Compound; Space group; Method; Remark; Result
crystalline Hf3TaN4/a-HfO2 interface, interfacial oxygen 4.5 nm⁻²; -; ML-r²SCAN; a learned potential made the glass; unrelaxed work of separation 5.43 J/m²
BaBi2Al2O7; R32; ML-HSE06; -; estimated band gap 4.67 eV